Estimated by a model fitted to DFT

rock-salt ThGe(100) on a hexagonal close-packed Os(10$\bar{1}$0) substrate | ML-predicted r2SCAN+rVV10 | work of separation 4.34 J/m²
CsCl-type TbMg(100) on an orthorhombic ZrPtGe(100) substrate | ML-predicted r2SCAN+rVV10 | work of separation 3.3 J/m²
orthorhombic AuSn$_4$(110) on an orthorhombic Ag$_3$PS$_4$(100) substrate | ML-predicted r2SCAN+rVV10 (remark: this method failed a lab check: work of separation) | work of separation 0.78 J/m²
TaN(10$\bar{1}$0) [P$\bar{6}$m2] on a tetragonal Ba$_3$TiS$_5$(001) substrate | ML-predicted r2SCAN+rVV10 (remark: this method failed a lab check: work of separation) | work of separation 1.1 J/m²
hexagonal TaSi$_2$(0001) on a hexagonal SrIn$_2$P$_2$(0001) substrate | ML-predicted r2SCAN+rVV10 (remark: this method failed a lab check: work of separation) | work of separation 2.13 J/m²
rhombohedral Bi$_4$Se$_3$(0001) on a hexagonal Nb$_3$Te$_4$(10$\bar{1}$0) substrate | ML-predicted r2SCAN+rVV10 | work of separation 0.8 J/m²
cubic Ir(100) on a cubic spinel ZnAl$_2$S$_4$(100) substrate | ML-predicted r2SCAN+rVV10 (remark: this method failed a lab check: work of separation) | work of separation 2.59 J/m²
NaCl-type GdSb(100) on a delafossite PtCoO$_2$(0001) substrate | ML-predicted r2SCAN+rVV10 | work of separation 3.71 J/m²
tetragonal Cs$_2$HgO$_2$(001) on a loellingite FeAs$_2$(101) substrate | ML-predicted r2SCAN+rVV10 | work of separation 0.39 J/m²
tetragonal MnO$_2$(100) on a rhombohedral Cs$_2$O(0001) substrate | ML-predicted r2SCAN+rVV10 | work of separation 0.73 J/m²
orthorhombic Pd$_7$Se$_4$(100) on an orthorhombic MgSiN$_2$(010) substrate | ML-predicted r2SCAN+rVV10 (remark: this method failed a lab check: work of separation) | work of separation 1.47 J/m²
body-centered cubic Na(110) on a hexagonal MgB$_2$(0001) substrate | ML-predicted r2SCAN+rVV10 | work of separation 1.96 J/m²
monoclinic MoTe$_2$(001) on a monoclinic Nb$_2$O$_5$(001) substrate | ML-predicted r2SCAN+rVV10 (remark: this method failed a lab check: work of separation) | work of separation 0.29 J/m²
hexagonal CuS(0001) on a tetragonal CuAl$_2$(211) substrate | ML-predicted r2SCAN+rVV10 | work of separation 1.77 J/m²
1:2 ordered perovskite Ba$_3$MgNb$_2$O$_9$(0001) on a rhombohedral CuRhO$_2$(11$\bar{2}$0) substrate | ML-predicted r2SCAN+rVV10 | work of separation 1.67 J/m²
Cmcm ScSi(111) on P63/mmc Ti2AlC(0001) | ML-predicted r2SCAN+rVV10 | work of separation 3.45 J/m²